Rough figures, taken from calculations and perturbed at random

monoclinic HfO2 (P21/c), complex of Si at a Hf site and Ti replacing a Hf atom; approximate HSE06; energy released by the reaction Si_Hf(0) + Ti_Hf(-1) → Si_Hf–Ti_Hf(-1): 0.54 eV
β-Si3N4 (P63/m), single B atom replacing Si with an interstitial O atom as its nearest neighbour; approximate HSE06 (remark: the host may rearrange around B_Si–O_i(-3); B_Si–O_i can rearrange into a lower defect; the host may rearrange around O_i(-2)); binding energy (Fermi level at the conduction band's bottom): -0.54 eV
α-quartz SiO2 (P3221), O atom at an interstitial site beside P replacing a Si atom; approximate HSE06; complex binding energy for total charge -1: 3.29 eV
In0.5Ga0.5As, with In and Ga in alternate (001) planes (the real alloy is mostly random), Si occupying one In site adjacent to Si on the Ga sublattice; approximate HSE06 (remark: Si_Ga–Si_In(+2) can rearrange into a lower defect); reaction energy gain for Si_Ga(+1) + Si_In(+1) → Si_Ga–Si_In(+2): -0.69 eV
4H-SiC (P63mc), nearest-neighbor pair of a C_i interstitial and sulfur replacing a carbon atom; approximate HSE06 (remark: S_C–C_i(0) has rearranged away from the named sites); complex binding energy, S_C(+1) + C_i(-1) → S_C–C_i(0): 2.39 eV
HfZrO4 (Pc), W on Hf's site next to interstitial H, an ordered alloy; approximate HSE06 (remark: some electrons of W_Hf–H_i(-3) may be the host's own); energy lowering upon pairing, W_Hf(-2) + H_i(-1) → W_Hf–H_i(-3): 0.66 eV
zinc-blende InP, substitutional O on the P site as a nearest neighbour of one N atom in place of a host P atom; approximate HSE06; fixed-charge binding energy for N_P(0) + O_P(0) + e⁻ → N_P–O_P(-1): 0.48 eV
monoclinic ZrO2 (P21/c), extra, interstitial H atom paired with a H atom at an interstitial site; approximate HSE06; binding energy (positive if they attract) (between neutral defects): 2.99 eV
α-Al2O3 (R-3c), complex of substitutional Zn on the Al site and a vacancy on the Al sublattice at nearest-neighbour separation; approximate HSE06 (remark: Zn_Al–v_Al(-4) may not be converged; Zn_Al–v_Al can rearrange into a lower defect; v_Al can rearrange into a lower defect); binding energy when E_F lies at the conduction band's bottom: -0.63 eV
zinc-blende GaAs, Mg_Ga-Si_As pair; approximate HSE06; binding energy (positive if they attract) (Fermi level at the conduction band's bottom): -0.63 eV
zinc-blende ZnTe, Al substituting for Zn beside an Al atom occupying a Zn site; approximate HSE06; complex binding energy, Al_Zn(+1) + Al_Zn(+1) + 2 e⁻ → Al_Zn–Al_Zn(0): 1.04 eV
diamond cubic Si (Fd-3m), Pt on Si's site next to Sn on Si's site; approximate HSE06; equilibrium binding energy at the conduction band's bottom: -0.07 eV